Zn8Sn3Hg2S16 (space group Pbca) by ML-r²SCAN and r²SCAN+rVV10 → static relative permittivity 10.4